Sn4SSe3 (R3m) | ML-r2SCAN+rVV10 | mean linear CTE at 300 K 12.8 ppm/K
Mn2Zn5 (C2/c) | ML-DFT (r2SCAN) | plasma frequency 3.18 eV
lithium magnesium germanate (#7), (010) slab, from the bulk band edges | ML-DFT (r2SCAN) | E_vac − E_VBM 6.72 eV
Li₂BaPo₂ (#139), (001) slab | ML-DFT (r2SCAN) | surface energy 0.40 J/m²